Machine-learning estimates, not calculations

Formula, Theory, Remark, Work of separation [J/m²]
I-42d CuInS2(101) on F-43m InP(110), ML-r²SCAN+rVV10, -, 0.95
Y5Si3(0001) on a WC(10-10) substrate, ML-r²SCAN+rVV10, -, 3.02
Ti5Si4(101) on a TaMoN(001) substrate, ML-r²SCAN+rVV10, -, 2.3
RuB2(001) on a TaN(10-11) (P-6m2) substrate, ML-r²SCAN+rVV10, -, 3.8
NbSe2(0001) on a Nb4AlC3(0001) substrate, ML-r²SCAN+rVV10, -, 2.49
WB(001) on a CaSc2O4(100) substrate, ML-r²SCAN+rVV10, this method failed a lab check: work of separation, 0.81
W2B(211) on a BaSnO3(110) substrate, ML-r²SCAN+rVV10, this method failed a lab check: work of separation, 2.82
Cmcm ZrSi2(010) on F-43m BN(111)A, ML-r²SCAN+rVV10, this method failed a lab check: work of separation, 3.35